- In0.75Ga0.25As/In0.5625Ga0.4375As0.875P0.125 on InP(001): ML-HSE06 + spin-orbit coupling (remark: this method failed a lab check) electron barrier from the first layer into the second 0.16 eV
- AgMg(110) bonded to Sc2O3(110): ML-r2SCAN+rVV10 with HSE06 band edges electron barrier 1.66 eV
- BaYPt2Ga2 [P-3m1]: ML-r²SCAN estimated band gap 0.00 eV
- amorphous Al56Si32Zr12 oxide: ML-r2SCAN+rVV10 (remark: a learned potential made the glass) density 3.15 g/cm³
- Al5Fe6 [C2/m], neutral V_Fe defect, Fe-rich: ML-r²SCAN formation energy 1.11 eV
- amorphous Ta0.45Sc0.27Hf0.28O2.09: ML-r2SCAN+rVV10 (remark: a learned potential made the glass) Young's modulus 119 GPa
- amorphous Ge0.83Sr0.17O1.83: ML-r²SCAN (remark: a learned potential made the glass) estimated gap with tail states 3.47 eV
- CaFe2MoO14Sr6 [C2], neutral V_O defect, O-rich: ML-r2SCAN+U formation energy 0.84 eV
- BaNa2O2 [P-3m1]: ML-r2SCAN+rVV10 bulk modulus 66 GPa
- MoNZr [P4/nmm], (101)-oriented surface: an ML model of the study of adsorption in HSE06+D4 (starting from r2SCAN's structures) adsorption energy of C by HSE06+D4 1.29 eV
- Ba3Cr on amorphous Al2O3: ML-r²SCAN (remark: a learned potential made the glass) unrelaxed work of separation 2.48 J/m²
- Rb2HgSiS4 [Pmn21]: ML-r²SCAN mean electron effective mass 0.42 m_e
- H6K2O6Te [R-3]: ML-HSE formation energy -1.16 eV/atom
- Ba2Br3F13 [P-1], (100)-oriented surface: ML-r²SCAN ionization energy 7.74 eV
- HfPZr2 [Cmcm]: ML-r²SCAN estimated band gap 0.00 eV
- GeHfO3 [Pc], (010)-oriented surface: ML-r²SCAN ionization energy 5.81 eV
- a-Ti0.7Si0.3O2 gate dielectric on GaN: ML-r2SCAN with hybrid band edges (remark: a learned potential made the glass; this method failed a lab check) electron barrier 1.21 eV
- Fe2K3Se6Tl3 [P-1], Se_Tl defect: ML-r2SCAN+rVV10 with HSE06 band edges (remark: further charges may be stable) transition level above valence band (+1/0) 0.65 eV
- amorphous Ni77P23 oxide: ML-r2SCAN+rVV10 (remark: a learned potential made the glass) density 4.51 g/cm³
- amorphous Ge0.28Te0.28Se0.44: ML-r2SCAN+rVV10 (remark: a learned potential made the glass) Young's modulus 17.7 GPa
- ClCs [P63mc], (10-10)-oriented surface, from the bulk band edges: ML-HSE ionization energy 6.61 eV
- Ni2YZn [P63/mmc], (11-20)-oriented surface: ML-r²SCAN surface energy 1.57 J/m2
- GdZnAu [P63/mmc], (10-12) surface: ML-r²SCAN work function 3.43 eV
- monolayer MoTe2 contacted by ZrSiTe: ML-r2SCAN+rVV10 with HSE06 band edges (remark: this method failed a lab check) electron barrier 1.17 eV